| compound | symmetry | functional | result |
|---|---|---|---|
| triclinic AlPt$_6$Sn$_8$ | P$\bar{1}$, #2 | ML-DFT-r2SCAN | absorptive part ε$_2$ of the complex permittivity for 633 nm light 23.0 |
| tetragonal AlO$_6$SeV | P4$_2$nm, #102 | ML-r2SCAN+U and HSE06 | thin-film piezo coefficient e31f (max.) 0.72 C m⁻² |